Crystal & Symmetry & Case & Theory & Result \\
\hline
BaSr$_3$Pt & No. 36 & - & ML-r²SCAN & stiffness coefficient c$_{66}$ 9.3 GPa \\
Mg$_4$GeSi & No. 123 & - & ML-r²SCAN & effective mass of electrons in the (001) plane 0.250 m0 \\
Sr$_2$NiMoAs$_2$Se$_2$ & No. 6 & - & ML-r2SCAN+rVV10 & characteristic Debye temperature Θ 251 K \\
C16H16N2OS & P-1 & - & ML-r2SCAN+rVV10 shifted to the HSE06 gap & estimated E$_{onset}$ − E$_g$ 0.050 eV \\
RbRhCl$_4$ & No. 15 & - & ML-r2SCAN with spin–orbit coupling & conduction band spin splitting parameter α$_c$ 0.0000 eV Å \\
ScPd8Te2 & Immm & - & ML-r²SCAN & optical reflectivity R at 633 nm 54.4 % \\
CuCaGaTe$_3$ & No. 8 & at 300 K & ML-r2SCAN+rVV10 & κ$_{ph}$ ∥ c 1.80 W/m·K \\
Fe$_7$F$_{12}$ & No. 148 & - & ML-HSE06 & saturation magnetization 0.038 T \\
Zr$_6$NiRu$_5$ & No. 71 & - & ML-r²SCAN & optical reflectivity R at 633 nm 52.0 % \\
Ru$_2$PtInOs & No. 123 & - & ML-r²SCAN & Im(ε) at 633 nm 35.1 \\
IrBr & R-3m & - & ML-r2SCAN+rVV10 & hole effective mass along the c axis 2.48 m0 \\
SrInGe & Pmmm & - & ML-r²SCAN & fraction of daylight transmitted by a 10-nm-thick film 25.4 % \\